Surrogate-model predictions

ML-predicted r2SCAN+rVV10 predicts that a FeAl3Si2(110) [Pbcn]/Al(111) [Fm-3m] junction has a separation work of 2.08 J/m².